These notes report only estimates from a machine-learned model of what the named methods would give, not calculations or measurements. Some random noise has been added.

Estimated defect binding energy (pair and separate parts all uncharged, positive means bound) for the In-on-Cu substitution and the Si_O substitutional defect on neighbouring sites in cuprite Cu2O (ML-HSE06): about 1.4 eV.
With the ML-HSE06 functional, the neutral-state binding energy for zinc-blende InP with the Pd interstitial sitting right next to an extra Li atom between lattice sites works out to 0.93 eV.
The ML-r2SCAN+rVV10 result for the interfacial work of separation of a layer of Fe(110) on a substrate of monoclinic tungsten trioxide-type WO3(001) with a sheet density of 5.5e14 F atoms per cm² sandwiched between them (remark: this method failed a lab check: a work of adhesion's change between two substrates) is 1.0 J/m².
Result for the first-neighbour pair formed by the vanadium interstitial and the N-on-As substitution in zinc-blende BAs, ML-HSE06 level, neutral-pair binding energy (positive when the pair is more stable than its separate neutral parts): 2.07 eV.
Here the segregation energy per atom (most stable interface position minus a position inside the semiconductor) for one Sc atom in an interstitial position at the interface between Ta3Sn and Si(110) (remark: an idealized interface) is given by ML-r2SCAN as -2.42 eV.
